formula  method  remark  predicted Tauc bandgap Eg [eV]
amorphous Sn0.8Al0.2OxNy (N/(N+O) = 0.73)  ML-r2SCAN with HSE06's shift  a learned potential made the glass; this method failed a lab check  1.80
amorphous Te0.72Bi0.22Ti0.06O1.89  ML-r2SCAN with HSE06's shift  a learned potential made the glass; this method failed a lab check  3.57
amorphous Sr0.84Si0.16O1.16  ML-r2SCAN with HSE06's shift  a learned potential made the glass; this method failed a lab check  4.23
amorphous Al37Sb37Te26  ML-r2SCAN with HSE06's shift  a learned potential made the glass; this method failed a lab check  0.95
amorphous Ge63Se37  ML-r2SCAN with HSE06's shift  a learned potential made the glass; this method failed a lab check  0.55
amorphous La62Hf31Zr7 oxide  ML-r2SCAN with HSE06's shift  a learned potential made the glass; this method failed a lab check  5.26
amorphous Si0.5Ti0.4Ta0.1O2.05  ML-r2SCAN with HSE06's shift  a learned potential made the glass; this method failed a lab check  4.56
amorphous As21Ge32Te47  ML-r2SCAN with HSE06's shift  a learned potential made the glass; this method failed a lab check  0.54
amorphous As58Ge11Te31  ML-r2SCAN with HSE06's shift  a learned potential made the glass; this method failed a lab check  0.70
amorphous Si0.46Al0.35La0.19OxNy (N/(N+O) = 0.14)  ML-r2SCAN with HSE06's shift  a learned potential made the glass; this method failed a lab check  5.54
amorphous Si0.7Zr0.26B0.04O1.98  ML-r2SCAN with HSE06's shift  a learned potential made the glass; this method failed a lab check  5.92
amorphous Al0.62Si0.19Zr0.19O1.69  ML-r2SCAN with HSE06's shift  a learned potential made the glass; this method failed a lab check  5.64
amorphous Si0.77Hf0.23O2  ML-r2SCAN with HSE06's shift  a learned potential made the glass; this method failed a lab check  6.37
amorphous Nb0.54Ti0.32Si0.14O2.27  ML-r2SCAN with HSE06's shift  a learned potential made the glass; this method failed a lab check  4.18
amorphous Zn75Mg18Ge7 oxide  ML-r2SCAN with HSE06's shift  a learned potential made the glass; this method failed a lab check  2.51
amorphous Hf20Sb8Se72  ML-r2SCAN with HSE06's shift  a learned potential made the glass; this method failed a lab check  1.69